Compound; Space group; Theory; ε(0)
Ba₃Ga₄O₉; P1̄, No. 2; ML-r2SCAN; 10.4
Rb₂Li₂YTaRe₄O₂₀; C2/m, No. 12; ML-PBE0; 7.3
BaNdCuO₂(BO₃); P4bm, No. 100; ML-r2SCAN and HSE06; 14.4
InBi₃S₆; P2₁/m, No. 11; ML-r2SCAN and r2SCAN+rVV10; 44.4
Al(NO₃)₂F; C2/c, No. 15; ML-r2SCAN+rVV10 and HSE06; 4.37
C14H6Ag2N2O10U; P-1; ML-r2SCAN; 5.84
Gd8Lu7RhO24; P-1; ML-r2SCANh; 18.4
Be(BH4)2; P-4n2; ML-r2SCAN and HSE06; 3.88
SnGe₂O₆; Pbcn, No. 60; ML-r2SCANh; 12.5
Na₂U₂SnSe₈F₂; I4₁/amd, No. 141; ML-r2SCAN; 15.0
KCu2LaB2Se6; P63/m; ML-HSE06; 8.2
CsHfF₅; Cmce, No. 64; ML-r2SCAN; 8.0
Gd₃CaGaS₇; P6₃, No. 173; ML-r2SCAN and HSE06; 15.6
SmRe₂HgW₂O₁₅; P1̄, No. 2; ML-r2SCAN; 7.7
CaBi₄PtF₂₀; Cmm2, No. 35; ML-r2SCAN and r2SCAN+rVV10; 11.8
Cd2HfO4; R32; ML-HSE06; 17.2